Predictions of a model fitted to DFT for real and hypothetical materials.

ML-r2SCAN run on Ir7MnNb8O8N16 (space group P1), (110)-oriented surface finished: surface energy per unit area = 1.70 J/m²
ML-r2SCANh run on GaPO4 (space group P-3m1) finished: ε(0) = 5.19